Crystal	Symmetry	Theory	Result
LiHf3Tc3PS2	Amm2	ML-DFT (r2SCAN)	modulus of elasticity in shear 89 GPa
K$_6$Ba$_{11}$Mg$_7$H$_{42}$ (potassium barium magnesium hydride)	R$\bar{3}$m	ML-DFT (r2SCAN)	hole effective mass m$_p$* 1.34 mₑ